All results below come from a machine-learned surrogate that estimates what the named method would give; none is a calculation or measurement. Some random noise has been added.

If ML-estimated HSE06 is used for InP (F-43m) with substitutional Sb on the P site sitting right next to a single Ti interstitial, the resulting neutral-pair binding energy is 0.7 eV.
Property: segregation energy (dopant energy at the best interface site minus that inside the semiconductor); system: an extra Mn atom between lattice sites at the TiIr/Ge(001) interface (remark: an idealized interface); ML-estimated r2SCAN value: about -2.3 eV.
For reference, the ML-estimated HSE06 defect-defect binding energy for interstitial Cu and Ca at a site normally held by Ge on neighbouring sites in germanium (remark: all defects neutral) is 2.7 eV.
If ML-estimated r2SCAN+rVV10 is used for Cu(111) on molybdenum disilicide-type WSi2(001) with C at a dose of 1.1e15 cm^-2 between them (remark: this method has passed no lab check, and failed one on pairs that react), the resulting relaxed work of adhesion is 1.7 J/m2.
The interfacial work of separation (both surfaces relaxed, impurity retained by the one that binds it more strongly) obtained with ML-estimated r2SCAN+rVV10 for In(101) bonded to orthorhombic perovskite-type YAlO3(100) with 1.18 ML of O in between (remark: this method failed a lab check: a work of adhesion's change between two substrates) is about 1.65 J/m².
Evaluating the pair binding energy (neutral charge states, negative if unbound) for an interstitial Na atom directly beside the Si-on-O substitution in hexagonal La2O3 with ML-estimated HSE06 gives about 1.8 eV.
With ML-estimated r2SCAN, the interfacial work of separation (both surfaces relaxed, impurity retained by the one that binds it more strongly) for the Mo(110)/rock salt-type CaO(110) interface after the addition of 1.00 ML of S (remark: not checked against measurements) is about 0.7 J/m².
What does ML-estimated r2SCAN+rVV10 give for the work of adhesion (energy per area to part the interface into relaxed surfaces, leaving the impurity where the energy is lower) of In(101)/HfN(001) (rock salt structure) with an amount of Cl equivalent to 0.58 ML between film and substrate (remark: this method has passed no lab check, and failed one on pairs that react)? 0.61 J/m2.
The segregation energy per atom (most stable interface position minus a position inside the semiconductor) that ML-estimated r2SCAN assigns to one vanadium atom in an interstitial position at the Si(001) face beneath a layer of amorphous Sn0.6Zn0.4O1.6 (remark: an idealized interface; a learned potential made the glass) is -1.8 eV.
